Crystal & Symmetry & Case & Functional & Result \\
\hline
La$_{4}$TaNb$_{3}$O$_{16}$ & P$\bar{4}$m2 & for T = 300 K & ML-r2SCAN & median group velocity of heat-carrying phonons 2.59 km/s \\
Ca$_{9}$Hg$_{6}$Ge$_{5}$O$_{5}$ & Pnma & neutral Ca vacancy (V$_\text{Ca}$), Ca-rich limit & ML-r2SCAN & unrelaxed defect formation energy 4.49 eV \\
Sc$_{3}$AsS$_{2}$ & P3m1 & - & ML-r2SCAN & stiffness coefficient c$_{12}$ 54 GPa \\
Ca$_{8}$In$_{2}$Sn & C2/m & - & ML-r2SCAN & absorption cross section per unit volume of a small sphere in water from 400 to 700 nm 25.7 μm²/μm³ \\